crystal	symmetry	method	unscreened plasma frequency [eV]
Pd$_3$FeSb	#63	ML-r²SCAN	4.2
KTl$_6$Cu$_3$Ag$_2$Se$_8$S$_4$	#129	ML-r2SCAN+rVV10	1.8
Ti$_5$RhGa$_6$	#71	ML-r²SCAN	3.2
Ba$_3$Sc$_{15}$Sn$_6$P$_7$	#160	ML-r2SCAN+rVV10	1.6
Sr$_3$Zn$_3$In$_2$	#63	ML-r²SCAN	2.9
Sr$_4$La$_2$Ta$_3$S$_2$	#139	ML-r2SCAN+rVV10	2.5
Ta$_5$In$_4$Cu$_4$Ge$_5$	#6	ML-r²SCAN	2.8
Mg$_3$Bi$_2$SbPd$_{15}$	#127	ML-r²SCAN	3.2